# Surrogate-model predictions

Task: estimate the ML-r2SCAN+rVV10 with HSE06 band edges result for cubic YP(100)/tetragonal Ca2ZnN2(001) (remark: this method failed a lab check).
Answer: electron barrier 0.84 eV

Task: estimate the ML-r2SCAN+rVV10 with HSE06 band edges result for Pm-3m CuAu3(111) on P-3m1 MgI2(0001) (remark: this method failed a lab check).
Answer: electron barrier 1.80 eV